Estimated by a model fitted to DFT

Mg (10-10) [P63/mmc]/ThTe (110) [Pm-3m] junction / estimated r2SCAN+rVV10 / work of separation W_sep: 1.32 J/m²
MoO2 (100) [P21/c]/Rh2P (110) [Fm-3m] junction / estimated r2SCAN+rVV10 / work of separation W_sep: 1.48 J/m²
C (0001) [P63/mmc]/Ir3Si (001) [I4/mcm] junction / estimated r2SCAN+rVV10 / work of separation W_sep: 0.54 J/m²
I4/m Ta4N5(001) on I41/amd Zr9S2(001) / estimated r2SCAN+rVV10 / work of separation W_sep: 3.34 J/m²
Hf3AlN (001) [Cmcm]/Ta5B6 (010) [Cmmm] junction / estimated r2SCAN+rVV10 / work of separation W_sep: 4.46 J/m²
tungsten carbide-structured TaN (10−10)–Al (001) interface / estimated r2SCAN+rVV10 (remark: this method has passed no lab check, and failed one on pairs that react) / work of separation W_sep: 2 J/m²
Sc(0001) on BaWO4(001) (scheelite structure) / estimated r2SCAN+rVV10 (remark: this method failed a lab check: a work of adhesion's change between two substrates) / work of separation W_sep: 1.94 J/m²
Nb5Se4 (100) [I4/m]/Ti3Se4 (10-10) [P63/m] junction / estimated r2SCAN+rVV10 / work of separation W_sep: 1.52 J/m²
Mo2N (100) [I41/amd]/As2S3 (010) [P21/c] junction / estimated r2SCAN+rVV10 (remark: this method failed a lab check: work of separation) / work of separation W_sep: 1.52 J/m²
Si3Ge (112) [P-4m2] [diamond structure (110)]/Cu2SiSe3 (010) [Cc] junction / estimated r2SCAN+rVV10 / work of separation W_sep: 2.03 J/m²
P6/mmm TiB2(10-11) on P6/mmm YGa2(0001) / estimated r2SCAN+rVV10 / work of separation W_sep: 2.7 J/m²
Pm-3m Ti3AlN(100) on Pm-3m LiTl(100) / estimated r2SCAN+rVV10 / work of separation W_sep: 1.63 J/m²
C (111) [Fd-3m]/SrZn2As2 (0001) [P-3m1] junction / estimated r2SCAN+rVV10 / work of separation W_sep: 0.69 J/m²
SrMg2Sb2 (0001) [P-3m1]/Ge (110) [Fd-3m] junction / estimated r2SCAN+rVV10 / work of separation W_sep: 0.92 J/m²
LuRh2 (111) [Fd-3m]/ThRh3 (111) [Pm-3m] junction / estimated r2SCAN+rVV10 / work of separation W_sep: 3.71 J/m²
R-3m Bi(0001) on P6/mmm ScB2(10-11) / estimated r2SCAN+rVV10 / work of separation W_sep: 1.06 J/m²
TiRu (110) [Pm-3m]/YF3 (010) [Pnma] junction / estimated r2SCAN+rVV10 (remark: this method failed a lab check: work of separation) / work of separation W_sep: 1.17 J/m²
AuSn (0001) [P63/mmc]/Nb3Te (111) [Pm-3n] junction / estimated r2SCAN+rVV10 / work of separation W_sep: 3.4 J/m²
MoO2 (100) [P42/mnm]/Mo3Ga (110) [Pm-3n] junction / estimated r2SCAN+rVV10 / work of separation W_sep: 2.99 J/m²
corundum-structured In2O3 (11−20)–Ni (111) interface / estimated r2SCAN+rVV10 (remark: this method failed a lab check: a work of adhesion's change between two substrates) / work of separation W_sep: 1.8 J/m²
Sr3P2O8 (0001) [R-3m]/La4Ti3O12 (0001) [R-3] junction / estimated r2SCAN+rVV10 / work of separation W_sep: 1.66 J/m²
RbSmO2 (0001) [R-3m]/Ag2GeS3 (100) [Cmc21] junction / estimated r2SCAN+rVV10 / work of separation W_sep: 0.5 J/m²
HfB12 (111) [Fm-3m]/Ti2GaN (0001) [P63/mmc] junction / estimated r2SCAN+rVV10 / work of separation W_sep: 8.55 J/m²
Sr2Si (001) [Pnma]/SiO2 (101) [P41212] junction / estimated r2SCAN+rVV10 / work of separation W_sep: 2.89 J/m²
Sr3SiO (100) [Pnma]/BeTe (110) [F-43m] junction / estimated r2SCAN+rVV10 / work of separation W_sep: 0.62 J/m²
Cmcm Hf3AlN(001) on R-3m Bi2Te3(0001) / estimated r2SCAN+rVV10 (remark: this method failed a lab check: work of separation) / work of separation W_sep: 1.91 J/m²
AuSn (10-10) [P63/mmc]/Mg (0001) [P63/mmc] junction / estimated r2SCAN+rVV10 / work of separation W_sep: 1.4 J/m²
PrMg (100) [Pm-3m]/MgO (100) [Fm-3m] junction / estimated r2SCAN+rVV10 (remark: this method failed a lab check: work of separation) / work of separation W_sep: 0.65 J/m²
KH (110) [Fm-3m]/NaErS2 (10-14) [R-3m] junction / estimated r2SCAN+rVV10 / work of separation W_sep: 0.5 J/m²
Fd-3m YIr2(110) on Fm-3m Rb2S(110) / estimated r2SCAN+rVV10 (remark: this method failed a lab check: work of separation) / work of separation W_sep: 1.31 J/m²
NbC (110)–Au (001) interface / estimated r2SCAN+rVV10 (remark: this method has passed no lab check, and failed one on pairs that react) / work of separation W_sep: 2.86 J/m²
I4/mmm TaNi2(110) on P-31c Ti3O(0001) / estimated r2SCAN+rVV10 / work of separation W_sep: 4.71 J/m²